Machine-learning estimates for known or invented materials (not first-principles results):

formula & space group & case & theory & remark & result \\
\hline
Zn0.3125Cd0.6875Se/In0.875Ga0.125As0.5625P0.4375 on AlAs0.6875P0.3125(001) & - & - & ML-HSE06 + spin-orbit coupling & this method failed a lab check & valence band offset (first layer relative to the second layer) -0.7 eV \\
Ba2 Ga7 Ge1 & #115 & (114)-oriented surface & ML-r2SCAN meta-GGA & - & specific surface energy 0.7 J m⁻² \\
Fe1 Pt1 & #123 & (110)-oriented surface & ML-r2SCAN meta-GGA & - & work function Φ 4.7 eV \\
Au1 Hf3 & #86 & (201)-oriented surface & ML-r2SCAN meta-GGA & - & work function Φ 3.9 eV \\
non-crystalline S$_{0.49}$Al$_{0.26}$Ga$_{0.14}$Ag$_{0.11}$ & - & - & ML-r2SCAN with HSE06's shift & a learned potential made the glass; this method failed a lab check & estimated Tauc band gap 2.5 eV \\
Pr$_2$O$_2$Se(0001) [P$\bar{3}$m1]/Si$_3$Ge(210) [P$\bar{4}$m2] [diamond structure (310)] junction & - & - & ML-r2SCAN+rVV10 with HSE06 band edges & 4f levels left out & valence band offset (film relative to the substrate) -1.5 eV \\
La1 O6 Sb1 W1 & #29 & - & ML-HSE06 hybrid DFT & - & estimated bandgap energy 4.0 eV \\
Ga1 Li1 S3 Si3 Zn1 & #10 & - & ML-r2SCAN+rVV10 & - & shear elastic modulus 36 GPa \\